Predictions of a model fitted to DFT (not calculations)

With ML-r2SCAN meta-GGA, we obtain for Si0.62Ti0.33Al0.05O1.975 glass (remark: a learned potential made the glass) a ΔEf of -3.0 eV per atom.